Surrogate-model predictions

cubic YSb(100) on tetragonal V₃B₂(100) by estimated r2SCAN+rVV10 → work of separation 2.31 J/m²
tetragonal Ca₄As₂O(001) on cubic ZrCoBi(100) by estimated r2SCAN+rVV10 → work of separation 1.67 J/m²
P4132 Mo3Al2C(100) on P-4m2 HgCdTe2(100) [zincblende (110)] by estimated r2SCAN+rVV10 (remark: this method failed a lab check: work of separation) → work of separation 1.81 J/m²
hexagonal VB₂(101̄1) on trigonal MgI₂(011̄1) by estimated r2SCAN+rVV10 (remark: this method failed a lab check: work of separation) → work of separation 0.49 J/m²
orthorhombic ThS₂(001) on trigonal SrMg₂As₂(0001) by estimated r2SCAN+rVV10 → work of separation 1.25 J/m²
cubic YNi₂(100) on hexagonal YGa₂(0001) by estimated r2SCAN+rVV10 → work of separation 3.04 J/m²
hexagonal Nb₅N₆(101̄2) on monoclinic Ta₆S(001) by estimated r2SCAN+rVV10 → work of separation 4.82 J/m²
Pm-3m RuAl(110) on P63/mmc Cr2AlC(0001) by estimated r2SCAN+rVV10 → work of separation 5.54 J/m²
tetragonal Sr₄As₂O(001) on cubic MgSc₂S₄(100) by estimated r2SCAN+rVV10 → work of separation 0.72 J/m²
hexagonal CoSn(101̄0) on cubic V(111) by estimated r2SCAN+rVV10 → work of separation 4.16 J/m²
orthorhombic CuTe(001) on tetragonal MnGa(001) by estimated r2SCAN+rVV10 → work of separation 1.62 J/m²
cubic YIr₂(111) on cubic TiIr₃(111) by estimated r2SCAN+rVV10 → work of separation 4.53 J/m²